Estimated by a model fitted to DFT

* film of TiSe(101̄0) on TaSi₂(0001): surrogate r²SCAN+rVV10 ideal work of separation (W_sep) 2.12 J/m2